Estimates for ideal, clean interfaces

* cubic copper(I) iodide (110) covered by hexagonal carbon(0001): surrogate r²SCAN+rVV10 (remark: this method failed a lab check: work of separation) work of separation 0.2 J/m2